Estimates from a network trained on simulations for possibly hypothetical materials (not simulated directly).

Q: What does ML-r2SCAN meta-GGA give for FePd on amorphous HfO2 (remark: a learned potential made the glass)?
A: The W$_{sep}$ (unrelaxed) is 1.34 J/m2.

Task: estimate the ML-r2SCAN meta-GGA result for TaNb on a SiO$_{2}$ substrate (remark: a learned potential made the glass).
Answer: W$_{sep}$ (unrelaxed) 2.51 J/m2

Task: estimate the ML-r2SCAN meta-GGA result for crystalline Tc$_{3}$Ta on a ZrO$_{2}$ substrate (remark: a learned potential made the glass).
Answer: W$_{sep}$ (unrelaxed) 3.01 J/m2

Task: estimate the ML-r2SCAN meta-GGA result for crystalline Be on a SiO$_{2}$ substrate (remark: a learned potential made the glass).
Answer: W$_{sep}$ (unrelaxed) 1.13 J/m2

Task: estimate the ML-r2SCAN meta-GGA result for Au$_{3}$Rh on an Al$_{2}$O$_{3}$ substrate (remark: a learned potential made the glass).
Answer: W$_{sep}$ (unrelaxed) 0.62 J/m2

Q: What does ML-r2SCAN meta-GGA give for PdAl on amorphous HfO2 (remark: a learned potential made the glass)?
A: The W$_{sep}$ (unrelaxed) is 1.76 J/m2.

Q: What does ML-r2SCAN meta-GGA give for crystalline Tc on a HfO$_{2}$ substrate (remark: a learned potential made the glass)?
A: The W$_{sep}$ (unrelaxed) is 2.20 J/m2.

Q: What does ML-r2SCAN meta-GGA give for Ti$_{3}$Al on an Al$_{2}$O$_{3}$ substrate, with 2 O/nm² at the interface (remark: a learned potential made the glass)?
A: The W$_{sep}$ (unrelaxed) is 2.95 J/m2.